Estimated by a model fitted to DFT

Mg4Nb2O9(0001) [P-3c1] on top of CdSe(0001)A [P63mc] was studied in ML-estimated r2SCAN+rVV10, where its work per unit area to separate the interface into two free surfaces equals 0.7 J/m².

FeSe2(001) [Pnnm] on top of TiO2(101) [P42/mnm] was studied in ML-estimated r2SCAN+rVV10, where its work per unit area to separate the interface into two free surfaces equals 0.6 J/m².

Within ML-estimated r2SCAN+rVV10, Fm-3m TiN(100) on P63/mmc Ti(10-11) is found to have a work per unit area to separate the interface into two free surfaces of 3.5 J/m².

P-4m2 Ga2AsP(100) [zincblende (110)] on P-43m Cu3TaSe4(110) was studied in ML-estimated r2SCAN+rVV10, where its work per unit area to separate the interface into two free surfaces equals 0.9 J/m².

Th3P4(110) [I-43d] on top of KCl(110) [Fm-3m] was studied in ML-estimated r2SCAN+rVV10, where its work per unit area to separate the interface into two free surfaces equals 0.5 J/m².

Fm-3m HfN(100) on I222 Ag2BaSnS4(001) was studied in ML-estimated r2SCAN+rVV10 (remark: this method failed a lab check: work of separation), where its work per unit area to separate the interface into two free surfaces equals 1.6 J/m².

Within ML-estimated r2SCAN+rVV10, I41/amd HfSiO4(101) on F-43m CdTe(110) is found to have a work per unit area to separate the interface into two free surfaces of 0.5 J/m².

Within ML-estimated r2SCAN+rVV10, Bi2GeO5(100) [Cmc21] on top of SrWO4(001) [I41/a] is found to have a work per unit area to separate the interface into two free surfaces of 1.1 J/m².

Hf3Si2(111) [P4/mbm] on top of ScGe(001) [Cmcm] was studied in ML-estimated r2SCAN+rVV10, where its work per unit area to separate the interface into two free surfaces equals 2.8 J/m².

I41/amd WB(001) on P63mc AlN(10-10) was studied in ML-estimated r2SCAN+rVV10 (remark: this method failed a lab check: work of separation), where its work per unit area to separate the interface into two free surfaces equals 2.3 J/m².

Within ML-estimated r2SCAN+rVV10, Co2FeAl(110) [Fm-3m] on top of Si(100) [Fd-3m] (remark: this method failed a lab check: work of separation) is found to have a work per unit area to separate the interface into two free surfaces of 3.5 J/m².

Pd3P2S8(0001) [P-3m1] on top of Li2CeN2(0001) [P-3m1] was studied in ML-estimated r2SCAN+rVV10, where its work per unit area to separate the interface into two free surfaces equals 0.4 J/m².

TmMg(110) [Pm-3m] on top of Pt3Ge(211) [I4/mcm] was studied in ML-estimated r2SCAN+rVV10, where its work per unit area to separate the interface into two free surfaces equals 4.2 J/m².

I4/mmm NbPd3(101) on Fm-3m Pt(111) was studied in ML-estimated r2SCAN+rVV10, where its work per unit area to separate the interface into two free surfaces equals 5.4 J/m².

Pt(111) bonded to TiAl-terminated Ti3AlC(001) (antiperovskite structure) was studied in ML-estimated r2SCAN+rVV10 (remark: this method has passed no lab check, and failed one on pairs that react), where its reversible work per unit area to separate the interface into two free surfaces equals 5.1 J/m².

Within ML-estimated r2SCAN+rVV10, LaRu2(111) [Fd-3m] on top of PrMg2(111) [Fd-3m] is found to have a work per unit area to separate the interface into two free surfaces of 2.5 J/m².